Predictions of a model fitted to DFT.

When Bi(0001) on OsO2(110) (rutile structure) is calculated with ML-r2SCAN+rVV10 (remark: this method failed a lab check), the ideal work of separation (W_sep) is 1.20 J/m^2.
We ran ML-r2SCAN+rVV10 on Fe(110) on PdSi(011) (MnP structure) (remark: this method failed a lab check) and found that its ideal work of separation (W_sep) is 3.51 J/m^2.
We ran ML-r2SCAN+rVV10 on the CaTiO3(001)/CuZn(110) interface (remark: this method failed a lab check) and found that its ideal work of separation (W_sep) is 0.86 J/m^2.
When the LiGaO2(100)/TiN(001) interface is calculated with ML-r2SCAN+rVV10 (remark: this method failed a lab check), the ideal work of separation (W_sep) is 1.96 J/m^2.